# Values estimated by a neural network (not calculations)

Ag5IrSr6 [#65]
functional: ML-r²SCAN
cohesive energy with spin-orbit coupling: 2.85 eV/atom